# Approximate values from a learned model (not simulated directly)

Crystal, Space group, Theory, Hydrostatic bulk modulus [GPa]
TeMn2GeN, P4/mbm, ML-DFT (r2SCAN), 60